Surrogate-model predictions

rutile germanium dioxide, Br_{i} diffusion, q=-1 by ML-estimated hybrid DFT (HSE06) → migration barrier 0.51 eV
ferroelectric orthorhombic hafnium oxide, C–Na defect pair (C_{Hf}–Na_{Hf}) by surrogate hybrid DFT (HSE06) → binding energy (positive if they attract) (Fermi level at the host's own trapped hole's level) 0.63 eV
rutile tin dioxide in P42/mnm, Cd–Ge defect pair (Cd_{Sn}–Ge_{Sn}) by ML-hybrid DFT (HSE06) (remark: shallow levels aren't counted) → transition level above valence band (0/-1) 0.91 eV
alpha-quartz silica in P3221, Li–Mg defect pair (Li_{Si}–Mg_{Si}) by ML-estimated hybrid DFT (HSE06) (remark: shallow levels aren't counted) → transition level below conduction band (-1/-2) 4 eV
wurtzite GaN in P63mc, La on Ga's site next to interstitial K by ML-predicted hybrid DFT (HSE06) → binding energy (positive if they attract) (La_Ga(0) + K_i(+1) → La_Ga–K_i(+1)) 0.17 eV
AlN in P63mc, Mg migration by the interstitial mechanism, wurtzite, charge 0 by surrogate DFT (r2SCAN) → migration barrier 1.38 eV
IGZO in P2/m, Ba–Zr defect pair (Ba_{Zn}–Zr_{In}), an ordered alloy by surrogate hybrid DFT (HSE06) → binding energy (positive if they attract) (Ba_Zn(0) + Zr_In(+1) → Ba_Zn–Zr_In(+1)) 0.17 eV
monoclinic gallium oxide, In–Be defect pair (In_{Ga}–Be_{i}) by ML-hybrid DFT (HSE06) (remark: shallow levels aren't counted) → transition level above valence band (+2/0) 3.99 eV
rhombohedral lanthanum aluminate in R-3c, Mg–Ti defect pair (Mg_{La}–Ti_{La}) by ML-estimated hybrid DFT (HSE06) (remark: shallow levels aren't counted) → transition level above valence band (+2/+1) 0.3 eV
bixbyite In2O3 in Ia-3, C on In's site next to a vacancy of In by surrogate hybrid DFT (HSE06) → binding energy (positive if they attract) (C_In(+1) + v_In(-1) → C_In–v_In(0)) 1.64 eV
α-alumina in R-3c, Li–N defect pair (Li_{Al}–N_{O}) by surrogate hybrid DFT (HSE06) → binding energy (positive if they attract) (between neutral defects) 2.42 eV
β-silicon nitride in P63/m, Nb–Ti defect pair (Nb_{Si}–Ti_{Si}) by ML-hybrid DFT (HSE06) (remark: shallow levels aren't counted) → transition level above valence band (-1/-2) 4.78 eV
zinc-blende InP in F-43m, Ga on P's site next to a vacancy of P by estimated hybrid DFT (HSE06) (remark: shallow levels aren't counted) → transition level above valence band (+3/+2) 0.04 eV
monoclinic zirconia in P21/c, Li–P defect pair (Li_{Zr}–P_{Zr}) by ML-estimated hybrid DFT (HSE06) (remark: shallow levels aren't counted) → transition level above valence band (-2/-4) 4.66 eV
diamond-cubic germanium, Cu_{i} diffusion, q=0 by estimated hybrid DFT (HSE06) → migration barrier 0.14 eV
Ta in Im-3m, La migration by the vacancy mechanism, bcc, on Ta's site, paired with a vacancy of Ta by estimated DFT (r2SCAN) → migration barrier 1.26 eV
cubic gallium arsenide, Ga–Co defect pair (Ga_{As}–Co_{i}) by ML-estimated hybrid DFT (HSE06) → binding energy (positive if they attract) (Ga_As(-1) + Co_i(+1) → Ga_As–Co_i(0)) 0.78 eV
CaF2 in Fm-3m, C on Ca's site next to interstitial Cl by ML-predicted hybrid DFT (HSE06) (remark: shallow levels aren't counted) → transition level below conduction band (+4/+3) 9.14 eV
4H-silicon carbide, B–I defect pair (B_{C}–I_{Si}) by surrogate hybrid DFT (HSE06) (remark: shallow levels aren't counted) → transition level above valence band (+1/0) 1.85 eV
garnet YAG, Ru_{i} diffusion, q=+1 by ML-DFT (r2SCAN) → migration barrier 1.02 eV
2H-tungsten disulfide in P63/mmc, In–Zr defect pair (In_{W}–Zr_{W}) by ML-hybrid DFT (HSE06) → binding energy (positive if they attract) (In_W(-2) + Zr_W(-2) → In_W–Zr_W(-4)) -1.81 eV
2H-molybdenum disulfide in P63/mmc, Cl–K defect pair (Cl_{S}–K_{i}) by ML-estimated hybrid DFT (HSE06) (remark: shallow levels aren't counted) → transition level above valence band (+2/+1) 0.57 eV
magnesium oxide in Fm-3m, Zr–vacancy defect pair (Zr_{Mg}–V_{O}) by ML-predicted hybrid DFT (HSE06) → binding energy (positive if they attract) (Zr_Mg(0) + v_O(0) + e⁻ → Zr_Mg–v_O(-1)) 1.02 eV
zinc blende ZnS, vacancy-mediated W diffusion on the Zn sublattice, q=-3 by surrogate DFT (r2SCAN) → migration barrier 1.75 eV
A-lanthanum oxide, B–Si defect pair (B_{La}–Si_{La}) by ML-hybrid DFT (HSE06) → binding energy (positive if they attract) (B_La(0) + Si_La(-1) → B_La–Si_La(-1)) 0.89 eV
anatase titanium dioxide, vacancy-mediated Zn diffusion on the Ti sublattice, q=-6 by ML-DFT (r2SCAN) → migration barrier 2.01 eV
ordered Hf0.5Zr0.5O2 in Pc, Lu–Sr defect pair (Lu_{Zr}–Sr_{Hf}), an ordered alloy by ML-predicted hybrid DFT (HSE06) → binding energy (positive if they attract) (Fermi level at mid-gap) -0.29 eV
diamond cubic silicon in Fd-3m, Co–Li defect pair (Co_{i}–Li_{i}) by estimated hybrid DFT (HSE06) (remark: shallow levels aren't counted) → transition level above valence band (+2/+1) 0.68 eV